In place of calculations or measurements, all entries below give a machine-learned model's estimate of what the named method would yield. Some random noise has been added.

The table lists the ML-predicted HSE06 binding energy (neutral pair relative to its separate neutral parts, positive if bound) for substitutional Bi on the C site adjacent to an extra O atom between lattice sites in 4H-SiC as about 2.1 eV.
For a system consisting of Zn at an interstitial site next to the Al interstitial in bulk hexagonal BN (remark: all defects neutral), the ML-predicted HSE06 defect-defect binding energy is about 3.2 eV.
At the ML-predicted HSE06 level, the pair binding energy for Re occupying one Si site and Li at an interstitial site in adjacent positions in the Si2N2O (Cmc21) lattice (remark: all defects neutral) is 4.7 eV.
Property: defect-pair binding energy; system: an extra F atom between lattice sites in the first coordination shell of Ba on the Ge sublattice in GeO2 (P3121) (remark: all defects neutral); ML-predicted HSE06 value: 1.04 eV.
In the case of Au at an interstitial site and an extra Pt atom between lattice sites in adjacent positions in the Cu2O (Pn-3m) lattice, the association energy (energy released on pairing, with all species neutral) from ML-predicted HSE06 is 2.5 eV.
